Surrogate-model predictions

Crystal; Theory; Remark; Result
orthorhombic Ru5Si3(010)/cubic PrHg(110) interface; surrogate r2SCAN+rVV10; -; work of interfacial separation 3.56 J/m^2
cubic LaRh2(111)/rhombohedral Ba3Nb2O8(0001) interface; surrogate r2SCAN+rVV10; this method failed a lab check: work of separation; work of interfacial separation 1.11 J/m^2
orthorhombic TlAgTe(001)/cubic GeTe(111) interface; surrogate r2SCAN+rVV10; -; work of interfacial separation 0.57 J/m^2
hexagonal RhTe(10-10)/cubic LaPt2(110) interface; surrogate r2SCAN+rVV10; -; work of interfacial separation 2.09 J/m^2
tetragonal RuO2(110)/cubic TbNiSb(110) interface; surrogate r2SCAN+rVV10; this method failed a lab check: work of separation; work of interfacial separation 2.94 J/m^2
cubic Nb(110)/tetragonal MoSi2(001) interface; surrogate r2SCAN+rVV10; -; work of interfacial separation 4.49 J/m^2
P63/mcm Mn5Ge3(10-10) on Fm-3m Ca(100); surrogate r2SCAN+rVV10; -; work of interfacial separation 1.93 J/m^2
tetragonal Mo5Si3(100)/rhombohedral PdCoO2(0001) interface; surrogate r2SCAN+rVV10; -; work of interfacial separation 5.29 J/m^2
tetragonal TiAl(110)/orthorhombic ZnSiN2(100) interface; surrogate r2SCAN+rVV10; this method failed a lab check: work of separation; work of interfacial separation 2.43 J/m^2
CuPd(110) on a Mo-terminated MoB2(0001) substrate; surrogate r2SCAN+rVV10; this method has passed no lab check, and failed one on pairs that react; work of separation (WoS) 4.28 J/m^2
tetragonal RbAgO(110)/orthorhombic MgTe2O5(010) interface; surrogate r2SCAN+rVV10; -; work of interfacial separation 0.7 J/m^2
orthorhombic SrZnO2(001)/tetragonal La2Pd2O5(100) interface; surrogate r2SCAN+rVV10; -; work of interfacial separation 1.67 J/m^2